Estimates from a network trained on simulations for materials that may not exist.

Calculations on amorphous Si₀.₈₂Zr₀.₁₈O₀.₉₃₈N₀.₇₀₈ with ML-r2SCAN+rVV10 (remark: a learned potential made the glass) yield a Young modulus of 137 GPa. With ML-r2SCAN+rVV10, we obtain for amorphous 37Bi₂O₃-63ZrO₂ (mol%) (remark: a learned potential made the glass) a Young modulus of 73 GPa.